MgI₂(01-11) covered by AlNbO₄(001); ML-r2SCAN+rVV10 (remark: this method failed a lab check); work of separation per unit area 0.40 J/m^2
Cu₂SiSe₃(010) covered by RbAu(110); ML-r2SCAN+rVV10 (remark: this method failed a lab check); work of separation per unit area 0.81 J/m^2
MgSe(100) covered by CaCN₂(01-12); ML-r2SCAN+rVV10 (remark: this method failed a lab check); work of separation per unit area 0.60 J/m^2
cubic CdSe(110) covered by Rb₂O(110); ML-r2SCAN+rVV10 (remark: this method failed a lab check); work of separation per unit area 0.93 J/m^2
Pm-3m RbGeI3(110) on Fm-3m NaF(100); ML-r2SCAN+rVV10 (remark: this method failed a lab check); work of separation per unit area 0.13 J/m^2
RbLaO₂(10-14) covered by B₄C(010); ML-r2SCAN+rVV10 (remark: this method failed a lab check); work of separation per unit area 1.92 J/m^2
P63/mmc NiSb(10-10) on Fm-3m VN(100); ML-r2SCAN+rVV10 (remark: this method failed a lab check); work of separation per unit area 0.86 J/m^2
RbLaS₂(10-11) covered by SrMg₂Sb₂(10-11); ML-r2SCAN+rVV10 (remark: this method failed a lab check); work of separation per unit area 0.51 J/m^2